A fitted model's guesses for materials that may not exist (not calculations):

Crystal; Space group; Functional; Result
Ba3ZnAl3; #12; ML-r²SCAN; resistivity times mean free path along best axis 23.0 ×10⁻¹⁶ Ω m²
Sc3InNi2O8; P2/c; ML-r²SCAN; magnetisation 0.001 T